Formula	Functional	Specific interfacial energy [J/m^2]
Ni contact on Si (100), with S segregation	ML-r2SCAN	-0.99